Machine-learning estimates, not calculations

[ML-predicted HSE06] carbon (Fd-3m), complex of vanadium in an interstitial position and Cl in an interstitial position (remark: shallow levels aren't counted): transition level ε(0/−) measured from the VBM = 4.98 eV
[ML-predicted r²SCAN] zinc(II) sulfide (F-43m), S-vacancy-assisted migration of S-site As, zinc-blende, q=-1: migration barrier = 2.64 eV
[ML-estimated HSE06] 4H-carborundum, N–F complex (N_Si–F_Si): binding energy of the complex (F_Si^0 + N_Si^0 → (F_Si-N_Si)^0, positive = bound) = 2.11 eV
[surrogate HSE06] rhombohedral lanthanum aluminum oxide (R-3c), Sn–In complex (Sn_La–In_La) (remark: shallow levels aren't counted): transition level ε(2+/+) measured from the VBM = 0.1 eV
[ML-HSE06] rutile stannic oxide (P42/mnm), Si–Ag complex (Si_Sn–Ag_Sn): binding energy of the complex (Ag_Sn^+ + Si_Sn^0 → (Ag_Sn-Si_Sn)^+, positive = bound) = 0.95 eV
[ML-HSE06] wurtzite beryllia, Y–W complex (Y_Be–W_Be): binding energy of the complex (W_Be^+ + Y_Be^+ → (W_Be-Y_Be)^2+, positive = bound) = -0.37 eV
[ML-HSE06] monoclinic zirconium oxide, Ti–Ti complex (Ti_Zr–Ti_Zr): binding energy of the complex (Ti_Zr^0 + Ti_Zr^0 → (Ti_Zr-Ti_Zr)^0, positive = bound) = 0.11 eV
[estimated HSE06] β-gallia, N–Ba complex (N_O–Ba_Ga): binding energy of the complex (Ba_Ga^0 + N_O^2+ → (Ba_Ga-N_O)^2+, positive = bound) = 1.76 eV
[ML-estimated HSE06] 2H-aluminium nitride, Fe–Zn complex (Fe_i–Zn_Al): binding energy of the complex (Zn_Al^- + Fe_i^0 → (Zn_Al-Fe_i)^-, positive = bound) = 0.28 eV
[surrogate HSE06] hexagonal gallium(III) nitride, Sr–Cd complex (Sr_Ga–Cd_Ga) (remark: shallow levels aren't counted): transition level ε(0/−) measured from the VBM = 0.62 eV
[ML-predicted HSE06] diamond cubic Si (Fd-3m), Au on Si's site next to Zn on Si's site (remark: shallow levels aren't counted): transition level ε(+/0) measured from the VBM = 0.14 eV
[ML-predicted HSE06] hexagonal boron nitride, Cd–C complex (Cd_B–C_N) (remark: shallow levels aren't counted): transition level ε(0/−) measured from the VBM = 2.51 eV
[ML-predicted HSE06] alpha-Al2O3 (R-3c), Fe on Al's site next to Zn on Al's site: binding energy of the complex (Fe_Al^+ + Zn_Al^- → (Fe_Al-Zn_Al)^0, positive = bound) = 0.69 eV
[ML-estimated HSE06] α-quartz silicon dioxide, Cu–F complex (Cu_i–F_O): binding energy of the complex (E_F = E_v + E_g/2, positive = bound) = 0.01 eV
[ML-estimated HSE06] hexagonal La2O3 (P-3m1), S on O's site next to interstitial K (remark: shallow levels aren't counted): transition level ε(5+/3+) measured from the VBM = 1.34 eV
[ML-estimated HSE06] Ge (Fd-3m), Nb migration by the vacancy mechanism, diamond-cubic, on Ge's site, paired with a vacancy of Ge, charge 0: migration barrier = 1.56 eV
[ML-estimated HSE06] monoclinic hafnium dioxide, O–Lu complex (O_i–Lu_Hf) (remark: shallow levels aren't counted): transition level ε(2+/+) measured from the VBM = 0.26 eV
[estimated HSE06] zirconium orthosilicate (I41/amd), Sc–Fe complex (Sc_Zr–Fe_Zr) (remark: shallow levels aren't counted): transition level ε(−/2−) measured from the VBM = 1.71 eV
[estimated HSE06] Cu2O (Pn-3m), Ga on Cu's site next to S on O's site (remark: shallow levels aren't counted): transition level ε(2+/+) measured down from the CBM = 1.41 eV
[ML-estimated HSE06] cubic gallium(III) phosphide, vacancy–W complex (V_P–W_Ga): binding energy of the complex (W_Ga^+ + V_P^- → (W_Ga-V_P)^0, positive = bound) = 1.68 eV
[ML-predicted r²SCAN] lithium metatantalate (R3c), migration of the Cd interstitial, rhombohedral, q=+2: migration barrier = 1.76 eV
[ML-HSE06] β-trisilicon tetranitride, P–Be complex (P_Si–Be_Si): binding energy of the complex (Be_Si^2- + P_Si^+ → (Be_Si-P_Si)^-, positive = bound) = 1.48 eV
[surrogate HSE06] wurtzite zinc(II) oxide, Na–Na complex (Na_Zn–Na_Zn): binding energy of the complex (neutral defects, positive = bound) = -0.07 eV
[surrogate r²SCAN] titanium monocarbide (Fm-3m), C-vacancy-assisted migration of C-site Ga, rock-salt: migration barrier = 4.94 eV